Approximate values from a learned model (not first-principles results)

| Crystal | Theory | Remark | Result |
|---|---|---|---|
| InAs/InxGa1−xP (x = 0.8125) heterostructure (substrate: InAs(001)) | ML-HSE06+SOC | this method failed a lab check | CBO (In0.8125Ga0.1875P − InAs) 0.47 eV |
| AlSb/InP heterostructure (substrate: InP0.375Sb0.625(001)) | ML-HSE06+SOC | this method failed a lab check | CBO (InP − AlSb) -1.05 eV |
| In0.625Al0.375As0.4375Sb0.5625/InAs1−xPx (x = 0.6875) heterostructure (substrate: InP(001)) | ML-HSE06+SOC | this method failed a lab check | CBO (InAs0.3125P0.6875 − In0.625Al0.375As0.4375Sb0.5625) -0.51 eV |
| InxGa1−xSb (x = 0.5)/AlSb heterostructure (substrate: InAs0.375Sb0.625(001)) | ML-HSE06+SOC | this method failed a lab check | CBO (AlSb − In0.5Ga0.5Sb) 0.69 eV |
| AlP1−xSbx (x = 0.5625)/AlxGa1−xAs (x = 0.6875) heterostructure (substrate: AlSb(001)) | ML-HSE06+SOC | this method failed a lab check | CBO (Al0.6875Ga0.3125As − AlP0.4375Sb0.5625) -0.09 eV |
| InP/In0.375Al0.0625Ga0.5625P heterostructure (substrate: GaAs(110)) | ML-HSE06+SOC | this method failed a lab check | CBO (In0.375Al0.0625Ga0.5625P − InP) 0.39 eV |
| Al0.125Ga0.875As0.5625Sb0.4375/AlxGa1−xSb (x = 0.5) heterostructure (substrate: GaSb(001)) | ML-HSE06+SOC | this method failed a lab check | CBO (Al0.5Ga0.5Sb − Al0.125Ga0.875As0.5625Sb0.4375) 0.78 eV |
| ZnxCd1−xSe (x = 0.3125)/InxAl1−xAs (x = 0.0625) heterostructure (substrate: In0.3125Ga0.6875As(001)) | ML-HSE06+SOC | this method failed a lab check | CBO (In0.0625Al0.9375As − Zn0.3125Cd0.6875Se) 0.73 eV |
| In0.625Al0.0625Ga0.3125As/In0.3125Al0.5Ga0.1875As heterostructure (substrate: AlAs0.125P0.875(110)) | ML-HSE06+SOC | this method failed a lab check | CBO (In0.3125Al0.5Ga0.1875As − In0.625Al0.0625Ga0.3125As) 0.38 eV |
| In0.1875Al0.625Ga0.1875As/Ge on Si0.6875Ge0.3125(001) | ML-HSE06+SOC | this method failed a lab check | CBO (Ge − In0.1875Al0.625Ga0.1875As) 0.03 eV |
| GaP1−xSbx (x = 0.3125)/In0.5625Al0.375Ga0.0625P heterostructure (substrate: GaAs0.375P0.625(001)) | ML-HSE06+SOC | this method failed a lab check | CBO (In0.5625Al0.375Ga0.0625P − GaP0.6875Sb0.3125) -0.17 eV |
| InAs0.5P0.3125Sb0.1875/In0.125Al0.875As0.125Sb0.875 heterostructure (substrate: In0.55Ga0.45As(001)) | ML-HSE06+SOC | this method failed a lab check | CBO (In0.125Al0.875As0.125Sb0.875 − InAs0.5P0.3125Sb0.1875) 0.89 eV |
| Si1−xGex (x = 0.4375)/InxAl1−xAs (x = 0.3125) heterostructure (substrate: GaSb(001)) | ML-HSE06+SOC | this method failed a lab check | CBO (In0.3125Al0.6875As − Si0.5625Ge0.4375) 0.76 eV |
| Ge/In0.0625Ga0.9375As0.0625P0.9375 heterostructure (substrate: In0.25Ga0.75As(001)) | ML-HSE06+SOC | this method failed a lab check | CBO (In0.0625Ga0.9375As0.0625P0.9375 − Ge) 0.15 eV |
| In0.25Al0.3125Ga0.4375As0.6875Sb0.3125/ZnSe1−xTex (x = 0.6875) heterostructure (substrate: GaSb(110)) | ML-HSE06+SOC | this method failed a lab check | CBO (ZnSe0.3125Te0.6875 − In0.25Al0.3125Ga0.4375As0.6875Sb0.3125) 0.58 eV |
| InAs/MgS1−xSex (x = 0.625) heterostructure (substrate: InAs(001)) | ML-HSE06+SOC | this method failed a lab check | CBO (MgS0.375Se0.625 − InAs) 1.38 eV |